Estimated by a model fitted to DFT

With ML-predicted r2SCAN, we obtain for F hopping between interstitial positions in cubic SiC (silicon carbide) in F4̄3m, No. 216 (3C, singly positive) a migration barrier of 2.37 eV.